Machine-learning estimates, not calculations

- bulk hexagonal BN, nearest-neighbor pair of a manganese interstitial and silicon in place of one boron atom: ML-estimated HSE06 (remark: shallow levels aren't counted) thermodynamic +3/+2 level above the valence band 0.85 eV
- quartz-type GeO2, vacancy on the O sublattice and a single Cl interstitial on neighbouring sites: surrogate HSE06 fixed-charge binding energy (q = 0) 1.38 eV
- beta-Si3N4 in P63/m, nearest-neighbour configuration of Re occupying one Si site and B substituting for Si: ML-estimated HSE06 (remark: shallow levels aren't counted) ε(-1/-2) − E_V 4.65 eV
- rutile TiO2, first-neighbour pair formed by the C_O substitutional defect and the N interstitial: surrogate HSE06 (remark: shallow levels aren't counted) transition level above valence band (+7/+5) 1.38 eV
- rutile SnO2, lithium interstitial beside magnesium substituting for tin: ML-HSE06 binding energy associated with Mg_Sn(0) + Li_i(+1) → Mg_Sn–Li_i(+1) 0.56 eV
- HfZrO4 in Pc, Se_O-H_i complex, an ordered alloy: ML-HSE06 (remark: shallow levels aren't counted) transition level below conduction band (+3/+1) 3.9 eV
- wurtzite ZnO, Na_Zn substitution paired with a Sr_Zn substitution: ML-HSE06 neutral complex dissociation energy 0.16 eV
- w-AlN, S_N substitution next to Y substituting for Al: ML-HSE06 (remark: shallow levels aren't counted) transition level for 0/-1 relative to the VBM 5.6 eV
- silicon, fluorine interstitial paired with an extra, interstitial iron atom: ML-HSE06 binding energy (positive if they attract) (F_i(+1) + Fe_i(0) → F_i–Fe_i(+1)) 0.45 eV
- In0.5Ga0.5As, with In and Ga in alternate (001) planes (the real alloy is mostly random), Cl replacing an As atom paired with Sn on the In site: estimated HSE06 (remark: shallow levels aren't counted) energy of the +3/+2 transition above the valence band top 0.01 eV
- wurtzite BeO, V_O vacancy beside a Ga atom occupying an O site: ML-HSE06 energy lowering upon pairing, Ga_O(+5) + v_O(+2) → Ga_O–v_O(+7) -3.13 eV
- zinc-blende GaAs, Ag at a site normally held by Ga immediately neighbouring the C interstitial: estimated HSE06 binding energy associated with Ag_Ga(-2) + C_i(0) → Ag_Ga–C_i(-2) 0.45 eV
- Ge in Fd-3m, -1 state of interstitially diffusing Cl, diamond-cubic: estimated r2SCAN kinetic barrier to long-range diffusion 1.23 eV
- 4H-SiC in #186, pair made of vanadium incorporated on the C sublattice and the vanadium interstitial: ML-estimated HSE complex binding energy for Fermi level at the valence band maximum (energy released on pairing) -0.53 eV
- zinc-blende ZnSe in F-43m, complex of a Mg atom occupying a Zn site and a H atom at an interstitial site: ML-HSE06 (remark: shallow levels aren't counted) ε(+1/-1) referenced to the valence band edge 1.7 eV
- HfO2, C(i) [+2], polar orthorhombic: ML-estimated r2SCAN hopping barrier for long-range diffusion 1.11 eV
- θ-Al2O3, single O vacancy in the first coordination shell of Li at a site normally held by Al: estimated HSE06 (remark: shallow levels aren't counted) E(+1/0) − E_VBM 0.43 eV
- WSe2 in P63/mmc, interstitially diffusing Ta [0], bulk 2H: ML-predicted HSE06 hopping barrier for long-range diffusion 1.57 eV
- monoclinic ZrO2, Al_Zr-Cu_Zr pair: ML-HSE06 (remark: shallow levels aren't counted) ε(-1/-2) above the valence band maximum 1.45 eV
- rock-salt MgO, C on Mg's site next to Zn on Mg's site: estimated HSE06 energy gain upon C_Mg(-1) + Zn_Mg(0) → C_Mg–Zn_Mg(-1) 1.02 eV
- Ga2O3, diffusing P interstitials, q = -1, β-phase: ML-predicted r2SCAN migration barrier 0.99 eV
- zinc-blende CdTe, +3 state of Mo interstitial: surrogate r2SCAN hopping barrier for long-range diffusion 1.16 eV
- Y2O3 in Ia-3, -5 state of Li_Y + V_Y complex, bixbyite: ML-predicted r2SCAN long-range migration barrier 1.88 eV
- C, Mo_int(+1), diamond-cubic: surrogate HSE06 activation energy for migration 2.83 eV